Surrogate-model predictions

When Mn on the Si site paired with a Si vacancy in the +2 charge state in silicon is calculated with ML-estimated r2SCAN, the activation energy for migration is 1.61 eV.
We ran surrogate HSE06 on the C interstitial [+4] in Al2O3 (θ-phase) and found that its kinetic barrier to long-range diffusion is 1.7 eV.
We ran ML-predicted r2SCAN on interstitial Nb atoms, q = +3 in In2O3 in Ia-3 (bixbyite) and found that its migration enthalpy is 1.77 eV.
We ran ML-estimated r2SCAN on interstitial lutetium diffusion in GaN in P63mc (wurtzite, charge +3) and found that its energy barrier for diffusion (excluding formation) is 1.55 eV.
When Cl migration by the interstitial mechanism in WS2 in P63/mmc (bulk 2H, charge -1) is calculated with ML-estimated HSE06, the migration barrier is 1.15 eV.
When vacancy-mediated Mn diffusion in MgO in Fm-3m (rock-salt, on Mg's site, paired with a vacancy of Mg, charge -1) is calculated with ML-estimated HSE06, the energy barrier for diffusion (excluding formation) is 2.27 eV.
When Sr on C moving with a neighbouring V_C, q = +2 in C in Fd-3m (diamond-cubic) is calculated with estimated r2SCAN, the hopping barrier for long-range diffusion is 8.56 eV.
When diffusing Pd interstitials, q = +1 in cuprite Cu2O is calculated with surrogate r2SCAN, the activation energy for migration is 0.56 eV.